compound, symmetry, method, remark, result
Pd7Si2Sb, I4/mmm, ML-r2SCAN, -, CIE 1976 lightness 79.1
YKW2O8, P-1, ML-r²SCAN+SOC, -, conduction-band spin-splitting coefficient α 0.0000 eV Å
Yb3Pd2, C2/m, ML-r2SCAN, -, mass per unit volume 10.2 g cm⁻³
Ca6Ga2As2Se5, R3m, ML-r²SCAN+rVV10 and r²SCAN, -, effective mass of the electron polaron 0.372 m₀
Mg3P2(110) [Ia-3] deposited on NaHoS2(0001) [R-3m], -, ML-r²SCAN+rVV10 with HSE06 band edges, 4f levels left out, conduction band offset Ec(film) − Ec(substrate) -0.03 eV
Tl2ScPuSe4, P2/m, ML-r²SCAN+rVV10 shifted to the HSE06 gap, -, η_max of an ideal 0.5 μm thick solar cell (direct transitions only) 17.6 %
CdTe–CdS0.1875Te0.8125 heterointerface on GaSb(001), -, ML-HSE06+SOC, -, estimated Eg(second layer) 1.10 eV
Mn3InCo2SbAu6, Fm-3m, ML-r2SCAN, -, Young's modulus 63 GPa
Ba3Sr3Al8Sn4, P-62m, ML-r2SCAN, -, ε2 at 1.25 eV excluding the intraband (Drude) term 24.0
Mg2Rh5GaSi2, P4/mbm, ML-r2SCAN, -, T_vis of a 10 nm film 29.0 %
K2SiH5F, I4mm, ML-r²SCAN shifted to the HSE06 gap, -, "E_onset (direct absorption, α = 10/μm) 5.78 eV"
Mg5La, P-62m, ML-r2SCAN, -, unscreened plasma energy (minimum over polarisation directions) 3.04 eV